{"formula": "CuCoPtS4", "sg": "Imma", "xc": "ML-r²SCAN", "hole effective mass [m_e]": 1.77}
{"formula": "TaAlBa2O6", "sg": "R-3m, no. 166", "case": "Cu_i center", "xc": "an ML model of the study of a defect (r²SCAN, against HSE06's band edges)", "remark": "further charges may be stable", "defect formation enthalpy at mid-gap EF under the growth conditions most favourable to the defect [eV]": 3.23}
{"formula": "Au2V2La", "sg": "P42/mnm, no. 136", "xc": "ML-r²SCAN", "ρ(300 K) [uOhm cm]": 129}
{"formula": "Y4Si2O7S3", "sg": "I41/amd, no. 141", "case": "Zr_Y center", "xc": "ML-HSE", "remark": "further charges may be stable", "(0/1+) donor level above the valence band [eV]": 2.66}
{"formula": "InZnCdSbTe2", "sg": "Cc, no. 9", "case": "at 300 K", "xc": "ML-r²SCAN", "κ_lat without phonon-isotope scattering [W m⁻¹ K⁻¹]": 4.5}
{"formula": "amorphous silicon yttrium oxynitride (Si0.83Y0.17O0.348N1.045)", "xc": "ML-r²SCAN with HSE06's shift", "remark": "a learned potential made the glass; this method failed a lab check", "predicted Tauc band gap [eV]": 4.42}
{"formula": "β-In0.25Ga1.75O3/β-AlGaO3 on β-In0.25Ga1.75O3(−201)", "xc": "an ML model of a dielectric-dependent hybrid with spin–orbit coupling", "remark": "this method failed a lab check", "valence-band edge of β-In0.25Ga1.75O3 above that of β-AlGaO3 [eV]": 0.21}
{"formula": "MnGdCsTe3", "sg": "Cmcm, no. 63", "case": "V_Mn center, in the growth that favours it most", "xc": "ML-r²SCAN+rVV10 with HSE06 band edges", "remark": "further charges may be stable", "formation energy with the Fermi level at midgap [eV]": 0.42}
{"formula": "amorphous Ga0.59Ge0.21W0.2Ox", "xc": "ML-r²SCAN+rVV10", "remark": "a learned potential made the glass", "E [GPa]": 64}
{"formula": "SnO(001) covered by Pt(111)", "xc": "ML-r²SCAN+rVV10 with HSE06 band edges", "Schottky barrier height for electrons [eV]": -0.06}
{"formula": "RuAsTe", "sg": "P21, no. 4", "xc": "ML-r²SCAN", "hole effective mass [m_e]": 1.04}
{"formula": "Tl2PaF7", "sg": "C2/c", "xc": "ML-r²SCAN", "remark": "without LO-TO splitting", "highest optical phonon frequency at Γ [cm^-1]": 536}